Predictions of a model fitted to DFT for materials that may not exist (not first-principles results):

Calculations on Rh3SbS6 (R-3) with ML-DFT-r2SCAN yield an elastic shear modulus of 45.8 GPa.
With ML-r2SCAN with HSE06 band edges, we obtain for P incorporated on the S sublattice in Mg8Cd3BeS12 (P1) (remark: further charges may be stable) a (0/-) acceptor level above the valence band of 1.65 eV.